Surrogate-model predictions

Interstitial Li next to interstitial N in C (Fd-3m) was studied in surrogate HSE06 (remark: shallow levels aren't counted), where its E(+1/0) − E_VBM equals 1.46 eV. Interstitial Li immediately neighbouring one Y atom in place of a host Ti atom in rutile TiO2 was studied in ML-predicted HSE06 (remark: shallow levels aren't counted), where its ε(+2/+1) − E_V equals 0.36 eV. Ag on the Hf site next to La substituting for Hf in monoclinic HfO2 (P21/c) was studied in ML-estimated HSE06 (remark: shallow levels aren't counted), where its position of the +1/0 level above the VBM equals 0.39 eV. Within surrogate r2SCAN, Fe_C–V_C pair in the 0 charge state in SiC (P63mc) (4H) is found to have a migration barrier of 4.58 eV. Within ML-estimated HSE06, W hopping via vacancies in GaAs (F-43m) (zinc-blende, on Ga's site, paired with a vacancy of Ga, charge 0) is found to have a kinetic barrier to long-range diffusion of 2.32 eV. Within ML-HSE06, O substituting for Hf next to an extra, interstitial Na atom in HfZrO4 (Pc) (an ordered alloy) is found to have a binding energy (positive if they attract) (O_Hf(0) + Na_i(+1) → O_Hf–Na_i(+1)) of 0.99 eV. The S_O-Ni_i complex in θ-Al2O3 was studied in ML-estimated HSE06, where its binding energy (positive if they attract) (S_O(0) + Ni_i(+1) → S_O–Ni_i(+1)) equals 0.37 eV. Within ML-predicted HSE06, Sn on the In sublattice immediately neighbouring Lu occupying one In site in bixbyite In2O3 (Ia-3) is found to have a binding energy, neutral complex from neutral partners of 0.01 eV. Within ML-HSE06, the Na_Al-V_Al pair in B3 AlAs is found to have a binding energy (positive if they attract) (between neutral defects) of 1.26 eV. Interstitially diffusing Cr [+2] in BAs (zinc-blende) was studied in estimated r2SCAN, where its activation energy for migration equals 2 eV. Within ML-r2SCAN, interstitially diffusing Ta [+4] in GaP (F-43m) (zinc-blende) is found to have an energy barrier for diffusion (excluding formation) of 2.23 eV. Vacancy-mediated P diffusion in Ga2O3 (C2/m) (β-phase, on O's site, paired with a vacancy of O, charge -1) was studied in ML-estimated r2SCAN, where its migration energy equals 3.79 eV. The nearest-neighbour pair of substitutional Li on the Ga site and an interstitial N atom in wurtzite GaN was studied in ML-predicted HSE06, where its binding energy (positive if they attract) (Fermi level at the conduction band's bottom) equals 0.46 eV. C at an interstitial site as a nearest neighbour of the Zn_Ce substitutional defect in fluorite CeO2 was studied in ML-estimated HSE06 (remark: shallow levels aren't counted), where its position of the -2/-3 level above the VBM equals 3.49 eV. Within ML-predicted HSE06, Ta at a site normally held by Sc next to one Cl atom in place of a host O atom in bixbyite Sc2O3 is found to have a binding energy (positive if they attract) (Cl_O(-1) + Ta_Sc(-1) → Cl_O–Ta_Sc(-2)) of 1.1 eV. Substitutional Ge on the Al site adjacent to one Cl atom in place of a host N atom in wurtzite AlN (P63mc) was studied in surrogate HSE06, where its complex binding energy, Cl_N(+2) + Ge_Al(+1) → Cl_N–Ge_Al(+3) equals -1.44 eV. Se in place of one O atom beside Mo in place of one La atom in A-La2O3 was studied in surrogate HSE06, where its complex binding energy for total charge -1 equals 1.27 eV. The nearest-neighbour pair of the W monovacancy and a single Zr atom replacing W in tungstenite (WS2) (P63/mmc) was studied in ML-predicted HSE06, where its energy released by the reaction Zr_W(-1) + v_W(0) → Zr_W–v_W(-1) equals 1.23 eV. Si at a site normally held by In in the first coordination shell of an extra Ni atom between lattice sites in zinc-blende InP was studied in ML-predicted HSE06, where its binding energy with pair and constituents neutral equals 0.15 eV. Within ML-predicted HSE06, Cl substituting for Si directly beside C substituting for Si in silicon is found to have a binding energy (positive if they attract) (C_Si(0) + Cl_Si(0) → C_Si–Cl_Si(0)) of 1.24 eV. Within ML-estimated HSE06, the nearest-neighbour configuration of one B atom in place of a host Cd atom and the Ge-on-Cd substitution in zinc-blende CdTe (remark: shallow levels aren't counted) is found to have a transition level above valence band (+3/+1) of 0.57 eV. The Br interstitial with charge +3 in SnO (tetragonal) was studied in ML-r2SCAN, where its diffusion barrier equals 1.22 eV. Within surrogate HSE06, a nearest-neighbor pair of an extra, interstitial F atom and B in place of one Si atom in hafnon, HfSiO4 is found to have a binding energy (positive if they attract) (between neutral defects) of 1.77 eV. Cl substituting O and migrating via a O vacancy in the -1 charge state in tetragonal ZrO2 was studied in ML-r2SCAN, where its diffusion barrier equals 2.77 eV. Within ML-HSE06, interstitially diffusing Zr with charge +2 in SiGe (ordered zinc-blende) is found to have a migration barrier of 2.04 eV. Ru interstitial in charge state +3 in orthorhombic Si2N2O was studied in estimated r2SCAN, where its migration barrier equals 1 eV. Within surrogate HSE06, the Y_Zn-H_i pair in zinc-blende ZnSe is found to have a binding energy of the neutral pair of 2.05 eV. A complex of strontium substituting for tungsten and zinc in place of one tungsten atom in bulk 2H-WSe2 was studied in ML-HSE06 (remark: shallow levels aren't counted), where its thermodynamic charge transition level (-2/-3) from the valence band equals 1.21 eV. A Re_Zn substitution next to interstitial Zn in wurtzite ZnO was studied in ML-predicted HSE06 (remark: shallow levels aren't counted), where its energy of the +5/+4 transition above the valence band top equals 0.37 eV. Substitutional Ag on the Ge site directly beside Zn at a site normally held by Ge in germanium was studied in estimated HSE06 (remark: shallow levels aren't counted), where its E_C − ε(-1/-2) equals 0.42 eV. Within ML-estimated HSE06, Y on Ca's site next to a vacancy of Ca in fluorite CaF2 (remark: shallow levels aren't counted) is found to have a 0/-1 level relative to the VBM of 1.51 eV. A complex of Fe at a Be site and a Fe interstitial in bromellite (BeO) was studied in ML-estimated HSE06, where its fixed-charge binding energy for Fe_Be(-2) + Fe_i(-2) → Fe_Be–Fe_i(-4) equals 0 eV.